Within ML-r2SCAN+rVV10 with HSE06 band edges, cubic CoAl2O4(110) contacted by hexagonal Ti2AlC(0001), lattice match 2 (remark: this method failed a lab check) is found to have a Φ_Bn of 2.54 eV. Within ML-r2SCAN+rVV10 with HSE06 band edges, cubic ZnSe(110) contacted by orthorhombic CuSe2(001) (remark: this method failed a lab check) is found to have a Φ_Bn of 1.47 eV.